Estimated by a model fitted to DFT

ML-estimated r²SCAN+rVV10 predicts that a Bi(0001) coating on MgB2(10−11) (remark: this method has passed no lab check, and failed one on pairs that react) has an interface separation energy of 0.93 J m⁻².
ML-estimated r²SCAN+rVV10 gives Pnma YF3(010) on Fm-3m CsH(100) a work of separation per unit area of 0.28 J m⁻².
ML-estimated r²SCAN+rVV10 gives the MgAg(111) [Pm-3m]/NiSb2(110) [Pnnm] interface a work of separation per unit area of 2.03 J m⁻².
ML-estimated r²SCAN+rVV10 predicts that the PrMg(110) [Pm-3m]/Pb2O3(100) [P2_1/c] interface (remark: this method failed a lab check: work of separation) has a work of separation per unit area of 3.35 J m⁻².
ML-estimated r²SCAN+rVV10 predicts that the V3B2(201) [P4/mbm]/SrZrO3(001) [Pnma] interface (remark: this method failed a lab check: work of separation) has a work of separation per unit area of 2.63 J m⁻².
ML-estimated r²SCAN+rVV10 gives Fm-3m YH2(111) on C2/m TaAs2(20-1) a work of separation per unit area of 2.1 J m⁻².
ML-estimated r²SCAN+rVV10 predicts that Cmcm HfGe2(010) on I4/mmm Dy2O2Te(102) (remark: this method failed a lab check: work of separation) has a work of separation per unit area of 1.42 J m⁻².
ML-estimated r²SCAN+rVV10 gives P63/mmc Ti3Al(0001) on Fm-3m SrCl2(111) (remark: this method failed a lab check: work of separation) a work of separation per unit area of 0.74 J m⁻².
ML-estimated r²SCAN+rVV10 predicts that the ErSb(100) [Fm-3m]/HfO2(111) [Fm-3m] interface (remark: this method failed a lab check: work of separation) has a work of separation per unit area of 0.69 J m⁻².
ML-estimated r²SCAN+rVV10 gives the BaZnF4(010) [Cmc2_1]/Na2Se(111) [Fm-3m] interface a work of separation per unit area of 0.47 J m⁻².
ML-estimated r²SCAN+rVV10 predicts that the AlSb(100) [F-43m]/CaSe(100) [Fm-3m] interface has a work of separation per unit area of 0.71 J m⁻².
ML-estimated r²SCAN+rVV10 predicts that Fm-3m HfO2(111) on Fm-3m LiI(111) has a work of separation per unit area of 0.58 J m⁻².
ML-estimated r²SCAN+rVV10 predicts that Pm-3m Ti3AlN(110) on Pca21 HfO2(110) (remark: this method failed a lab check: work of separation) has a work of separation per unit area of 2.91 J m⁻².
ML-estimated r²SCAN+rVV10 predicts that the NdGa2(10-11) [P6/mmm]/ZrAl3(001) [I4/mmm] interface has a work of separation per unit area of 2.26 J m⁻².
ML-estimated r²SCAN+rVV10 gives the Ni(110) [Fm-3m]/Gd3GaO6(110) [Cmc2_1] interface (remark: this method failed a lab check: work of separation) a work of separation per unit area of 1.56 J m⁻².
ML-estimated r²SCAN+rVV10 gives the Pd2B(110) [Pnnm]/Gd2BiO2(001) [I4/mmm] interface a work of separation per unit area of 2.67 J m⁻².
ML-estimated r²SCAN+rVV10 gives the Hf(10-11) [P6_3/mmc]/NbPd3(001) [I4/mmm] interface a work of separation per unit area of 4.8 J m⁻².
ML-estimated r²SCAN+rVV10 gives the NbTe2(20-1) [C2/m]/ZrRu(110) [Pm-3m] interface a work of separation per unit area of 2 J m⁻².
ML-estimated r²SCAN+rVV10 gives the Ti5Se4(100) [I4/m]/ZnSb(010) [Pbca] interface (remark: this method failed a lab check: work of separation) a work of separation per unit area of 0.62 J m⁻².
ML-estimated r²SCAN+rVV10 gives the LaGaO3(100) [Pnma]/ZnAl2O4(110) [Fd-3m] interface a work of separation per unit area of 3.1 J m⁻².
ML-estimated r²SCAN+rVV10 gives the YCrO3(001) [Pnma]/RbCaF3(110) [Pm-3m] interface a work of separation per unit area of 1.29 J m⁻².
ML-estimated r²SCAN+rVV10 gives the TiAl(101) [P4/mmm]/TaGe2(0001) [P6_222] interface a work of separation per unit area of 3.96 J m⁻².
ML-estimated r²SCAN+rVV10 predicts that a Cu(001) coating on rutile-type GeO2(101) (remark: this method failed a lab check: a work of adhesion's change between two substrates) has an interface separation energy of 1.68 J m⁻².
ML-estimated r²SCAN+rVV10 predicts that P4/mmm Ba2Nb5O9(001) on F-43m AlSb(100) (remark: this method failed a lab check: work of separation) has a work of separation per unit area of 1.51 J m⁻².
ML-estimated r²SCAN+rVV10 predicts that the SrZn2P2(0001) [P-3m1]/LiF(100) [Fm-3m] interface has a work of separation per unit area of 0.38 J m⁻².
ML-estimated r²SCAN+rVV10 predicts that the MoB(001) [I4_1/amd]/Ti3SiC2(0001) [P6_3/mmc] interface has a work of separation per unit area of 5.24 J m⁻².
ML-estimated r²SCAN+rVV10 predicts that a Pt3Sn(111) coating on ZrN(110) (remark: this method has passed no lab check, and failed one on pairs that react) has an interface separation energy of 3.38 J m⁻².
ML-estimated r²SCAN+rVV10 gives Cmcm FeAl6(111) on R-3c Al2O3(01-12) (remark: this method failed a lab check: work of separation) a work of separation per unit area of 1.62 J m⁻².
ML-estimated r²SCAN+rVV10 predicts that the AuZn(110) [Pm-3m]/Ta5Ge3(110) [I4/mcm] interface has a work of separation per unit area of 3.16 J m⁻².
ML-estimated r²SCAN+rVV10 predicts that the SnS2(0001) [P-3m1]/BaPdS2(110) [Cmcm] interface has a work of separation per unit area of 0.43 J m⁻².
ML-estimated r²SCAN+rVV10 gives the Pt2Te3(0001) [R-3m]/CaF2(111) [Fm-3m] interface (remark: this method failed a lab check: work of separation) a work of separation per unit area of 0.28 J m⁻².
ML-estimated r²SCAN+rVV10 predicts that the BaNb4O6(100) [P4/mmm]/Ga2O3(100) [C2/m] interface (remark: this method failed a lab check: work of separation) has a work of separation per unit area of 2.48 J m⁻².